# Learned estimates of DFT results for real and hypothetical materials (not simulated directly)

At the ML-r2SCAN+rVV10 level, amorphous Zn67Ga33 oxide (remark: a learned potential made the glass) shows an elastic modulus (E) of 92 GPa. At the ML-r2SCAN+rVV10 level, 35.1Al2O3·35.1TiO2·29.7SrO glass (remark: a learned potential made the glass) shows an elastic modulus (E) of 97 GPa. According to ML-r2SCAN, Co83Sc6Ge11 glass (remark: a learned potential made the glass; the modulus is about 15% above a fully relaxed glass's) has an elastic modulus (E) of 139 GPa. At the ML-r2SCAN+rVV10 level, Si0.86Ca0.14O1.724N0.091 glass (remark: a learned potential made the glass) shows an elastic modulus (E) of 73 GPa. According to ML-r2SCAN+rVV10, amorphous C47B31N17Si5 at 2.369 g/cm³ (remark: a learned potential made the glass) has an elastic modulus (E) of 247 GPa. According to ML-r2SCAN+rVV10, 52.7Al2O3·27.5ZrO2·19.8SiO2 glass (remark: a learned potential made the glass) has an elastic modulus (E) of 138 GPa. At the ML-r2SCAN+rVV10 level, amorphous Zn55Ga25In20 oxide (remark: a learned potential made the glass) shows an elastic modulus (E) of 98 GPa. According to ML-r2SCAN+rVV10, 91.3SiO2·8.7Sc2O3 glass (remark: a learned potential made the glass) has an elastic modulus (E) of 67 GPa. According to ML-r2SCAN+rVV10, Si16As51Se33 glass (remark: a learned potential made the glass) has an elastic modulus (E) of 18.9 GPa. According to ML-r2SCAN+rVV10, Si14B61N19H6 glass (at.%, mass density 2.179 g cm⁻³) (remark: a learned potential made the glass) has an elastic modulus (E) of 187 GPa. At the ML-r2SCAN+rVV10 level, Ge22Te8Se70 glass (remark: a learned potential made the glass) shows an elastic modulus (E) of 13.7 GPa. According to ML-r2SCAN+rVV10, amorphous Ga39Si17Se44 (remark: a learned potential made the glass) has an elastic modulus (E) of 51.9 GPa. At the ML-r2SCAN+rVV10 level, amorphous Zr62Al15La11Te12 oxynitride with 38% N (remark: a learned potential made the glass) shows an elastic modulus (E) of 124 GPa. According to ML-r2SCAN+rVV10, La10N16Te74 glass (mass density 2.176 g cm⁻³) (remark: a learned potential made the glass) has an elastic modulus (E) of 27.9 GPa. At the ML-r2SCAN+rVV10 level, Al0.83Zr0.17O0.965N0.413 glass (remark: a learned potential made the glass) shows an elastic modulus (E) of 171 GPa. According to ML-r2SCAN+rVV10, 68.1Al2O3·31.9ZrO2 glass (remark: a learned potential made the glass) has an elastic modulus (E) of 154 GPa. At the ML-r2SCAN+rVV10 level, Ge10Sb74P10Te6 glass (remark: a learned potential made the glass) shows an elastic modulus (E) of 32.6 GPa. At the ML-r2SCAN+rVV10 level, (In2O3)0.96(Ga2O3)0.04 glass (remark: a learned potential made the glass) shows an elastic modulus (E) of 110 GPa. According to ML-r2SCAN+rVV10, 66HfO2·28SiO2·6MgO glass (remark: a learned potential made the glass) has an elastic modulus (E) of 120 GPa. At the ML-r2SCAN+rVV10 level, Te0.66Zr0.23Al0.11O1.513N0.288 glass (remark: a learned potential made the glass) shows an elastic modulus (E) of 62 GPa. According to ML-r2SCAN+rVV10, Si0.76Ta0.24O0.889N0.821 glass (remark: a learned potential made the glass) has an elastic modulus (E) of 141 GPa. According to ML-r2SCAN+rVV10, amorphous Te81Fe14Al5 oxide (remark: a learned potential made the glass) has an elastic modulus (E) of 48.1 GPa. According to ML-r2SCAN+rVV10, amorphous In53W24Ge23 oxide (remark: a learned potential made the glass) has an elastic modulus (E) of 76 GPa. According to ML-r2SCAN+rVV10, 65In2O3·19K2O·16Ga2O3 glass (remark: a learned potential made the glass) has an elastic modulus (E) of 82 GPa.